Estimates, from a fitted model

Columns: ML-estimated band-gap energy [eV]; ML-estimated thermal conductivity κ [W m⁻¹ K⁻¹]; ML-estimated volume per atom [Å³]; ML-estimated Debye temperature [K]; ML-estimated static dielectric constant
Ta2Sn4Te9, 0.33 0.95 30.6 153 76
H₁₆Si₂₆, 2.2 14.6 17.12 411 9.1
Gd₀.₁₀₀₂Mg₀.₉₀₁₈Te₀.₉₇Sb₀.₀₂₈, 2.5 1.51 31.0 208 12.0
Nd₀.₂₅Te₄In₁.₇₅Hg, 1.0 0.63 34.1 150 15.6
Co₃GeS₂Sn (R3̄m, #166), 0.34 2.36 14.75 374 41.4
Sn5Te4, 0.25 3.75 31.2 184 84
Zn0.005Cu0.005Bi2SeS2, 0.64 0.85 26.5 185 84
Co₂.₉₄Ni₀.₀₆O₄, 1.5 10.0 9.42 520 11.1
GeHgS₄Sr (Ama2, #40), 3.0 0.76 24.6 223 12.2
BiMn₀.₉Cu₀.₁NbO₅ (P1̄, #2), 2.1 1.43 13.30 342 30.6
Cu₂Zn₀.₉Cd₀.₁SnS₄, 1.5 3.68 20.2 303 10.7
CaK₂O₇Sb₂, 3.8 2.71 14.65 427 10.4
Ca₂Sb₂Zn, 0.71 1.44 28.0 255 17.8
BrO₈Se₃Sr₃, 4.3 1.39 16.81 282 9.3
AlS₅ScSr₂, 3.1 1.31 23.0 335 13.2
Cu3Nd0.1Ho0.9Si2O7, 3.5 1.54 12.24 409 8.5